ML estimates (not simulated directly).

ML-r2SCAN predicts that AgCa3 in No. 115 has a resistivity × MFP along the best axis of 18 ×10⁻¹⁶ Ω m². ML-r2SCAN gives LuHf6Ge6 in P6/mmm a resistivity × MFP along the best axis of 20 ×10⁻¹⁶ Ω m². ML-r²SCAN+rVV10 gives MoMn3AlAs4 in Pmn21 a resistivity × MFP along the best axis of 27 ×10⁻¹⁶ Ω m². ML-r2SCAN gives Au2Pt2Ag2CoMg15 in No. 166 a resistivity × MFP along the best axis of 16 ×10⁻¹⁶ Ω m². ML-r2SCAN predicts that Au4SrMg in No. 71 has a resistivity × MFP along the best axis of 13 ×10⁻¹⁶ Ω m². ML-r2SCAN predicts that Ba2Al7Si in P4mm has a resistivity × MFP along the best axis of 19 ×10⁻¹⁶ Ω m². ML-r2SCAN predicts that Au7Cu5Ga7Al3Sc in No. 99 has a resistivity × MFP along the best axis of 10 ×10⁻¹⁶ Ω m². ML-r2SCAN gives Mn3Pd in No. 194 a resistivity × MFP along the best axis of 13 ×10⁻¹⁶ Ω m². ML-r2SCAN gives Y7Fe2SbRh2S5 in No. 99 a resistivity × MFP along the best axis of 32 ×10⁻¹⁶ Ω m². ML-r2SCAN predicts that Al3Zn2La2 in No. 12 has a resistivity × MFP along the best axis of 17 ×10⁻¹⁶ Ω m². ML-r2SCAN gives Sn2Ga3Mg8 in No. 65 a resistivity × MFP along the best axis of 26 ×10⁻¹⁶ Ω m². ML-r2SCAN gives Ba4GeAl3 in No. 166 a resistivity × MFP along the best axis of 38 ×10⁻¹⁶ Ω m². ML-r2SCAN predicts that Li3IrBa in No. 107 has a resistivity × MFP along the best axis of 31 ×10⁻¹⁶ Ω m². ML-r²SCAN+U gives Ti3FrF9 in No. 12 a resistivity × MFP along the best axis of 40 ×10⁻¹⁶ Ω m². ML-r2SCAN gives FeHfC in No. 189 a resistivity × MFP along the best axis of 13 ×10⁻¹⁶ Ω m². ML-r²SCAN+rVV10 gives Mo2NbFeSe8 in No. 25 a resistivity × MFP along the best axis of 73 ×10⁻¹⁶ Ω m². ML-r2SCAN gives YPt5Sn in P4/mmm a resistivity × MFP along the best axis of 18 ×10⁻¹⁶ Ω m². ML-r2SCAN gives Mn4W3Fe in P4/mmm a resistivity × MFP along the best axis of 11 ×10⁻¹⁶ Ω m². ML-r2SCAN gives Ti2In3N5 in No. 1 a resistivity × MFP along the best axis of 40 ×10⁻¹⁶ Ω m². ML-r2SCAN predicts that Ru6NiSn5 in No. 150 has a resistivity × MFP along the best axis of 20 ×10⁻¹⁶ Ω m². ML-r2SCAN gives Pd18Cu6Zn8Hf in No. 194 a resistivity × MFP along the best axis of 16 ×10⁻¹⁶ Ω m². ML-r2SCAN predicts that Ag6Ga8Zn3Y15La3 in No. 1 has a resistivity × MFP along the best axis of 36 ×10⁻¹⁶ Ω m². ML-r2SCAN predicts that IrNb6Ti in No. 38 has a resistivity × MFP along the best axis of 6.8 ×10⁻¹⁶ Ω m². ML-r2SCAN predicts that W15Rh4Ni2V6 in No. 166 has a resistivity × MFP along the best axis of 15 ×10⁻¹⁶ Ω m².